ML estimates for possibly hypothetical materials

Au1 C2 Ge4 Nb8 in #14
functional: ML-DFT-r2SCAN
interband ε2 (0.75 eV): 52

K1 Na1 O5 Si2 in #5
functional: ML-DFT-r2SCAN
r2SCAN gap without the coupling: 5.2 eV

cubic Mo3Ge(110) on a cubic Ir2P(110) substrate
functional: ML-r2SCAN+rVV10
contact potential: -1.2 eV

Mg2Si2SbP2N in R3
functional: ML-DFT-r2SCAN
electron Frohlich coupling: 0.35